Surrogate-model predictions

With estimated r2SCAN+rVV10, we obtain for monoclinic Lu2WO6(100) covered by rhombohedral NaNO3(10-11) a work of separation per unit area of 1.27 J m⁻².
With estimated r2SCAN+rVV10, we obtain for L12 VIr3(111) covered by cubic HfRu(111) a work of separation per unit area of 4.75 J m⁻².
With estimated r2SCAN+rVV10, we obtain for Sr(111) on top of Ni2Si(100) (remark: this method has passed no lab check, and failed one on pairs that react) an interface separation energy of 2.5 J m⁻².
With estimated r2SCAN+rVV10, we obtain for cubic Rb2S(111) covered by hcp Os(0001) (remark: this method failed a lab check: work of separation) a work of separation per unit area of 0.54 J m⁻².
Calculations on Ca(001) on VB(101) (CrB structure) with estimated r2SCAN+rVV10 (remark: this method has passed no lab check, and failed one on pairs that react) yield an interface separation energy of 2.22 J m⁻².
Calculations on tetragonal CaO2(001) covered by hexagonal WSe2(0001) with estimated r2SCAN+rVV10 yield a work of separation per unit area of 0.34 J m⁻².
With estimated r2SCAN+rVV10, we obtain for δ-NbN(100) covered by fcc Pt(110) a work of separation per unit area of 3.34 J m⁻².
Calculations on TiN(001) on top of Sn-terminated Ti2SnC(0001) with estimated r2SCAN+rVV10 (remark: this method has passed no lab check, and failed one on pairs that react) yield an interface separation energy of 1.52 J m⁻².
Calculations on I41/a HfGeO4(001) on P41212 SiO2(100) with estimated r2SCAN+rVV10 yield a work of separation per unit area of 2.3 J m⁻².
Calculations on half-Heusler LiAlSi(100) covered by cubic MgS(100) with estimated r2SCAN+rVV10 yield a work of separation per unit area of 0.66 J m⁻².
Calculations on monoclinic TaTe2(20-1) covered by cubic ZrMo2(111) with estimated r2SCAN+rVV10 yield a work of separation per unit area of 2 J m⁻².
With estimated r2SCAN+rVV10, we obtain for orthorhombic LaFeO3(100) covered by ilmenite-type CaSnO3(10-14) a work of separation per unit area of 1.73 J m⁻².
With estimated r2SCAN+rVV10, we obtain for P-6m2 TaN(10-10) on R-3m As(0001) a work of separation per unit area of 0.46 J m⁻².
Calculations on trigonal CaSb2O6(10-12) covered by cubic LiCl(100) with estimated r2SCAN+rVV10 yield a work of separation per unit area of 0.64 J m⁻².
Calculations on C2/m ZnV2O6(001) on I4/mmm Li2CN2(101) with estimated r2SCAN+rVV10 yield a work of separation per unit area of 1.12 J m⁻².
Calculations on Pm-3m MgAu(111) on P63/mmc Ru(10-10) with estimated r2SCAN+rVV10 yield a work of separation per unit area of 3.16 J m⁻².